Q: What does ML-r²SCAN+rVV10 with HSE06 band edges give for the Ir (100)/WSSe monolayer (Se side down) contact (remark: this method failed a lab check)?
A: The electron barrier is 1.12 eV.

Q: What does ML-r²SCAN give for cubic Sc3TiCo4 in Im-3m?
A: The bulk modulus is 114 GPa.

Q: What does ML-r²SCAN give for the Fe3Si–ZnSe (001) interface?
A: The interface energy is 2.11 J/m².

Q: What does ML-GGA-PBEsol give for cubic Sr2Br2O7 in Fd-3m?
A: The bulk modulus is 70 GPa.